Estimated by a model fitted to DFT

polar orthorhombic HfO2, 1NN complex of the Ni_i defect with the C-on-Hf substitution by ML-predicted HSE06 (remark: shallow levels aren't counted) => transition level above valence band (+1/0) 3.06 eV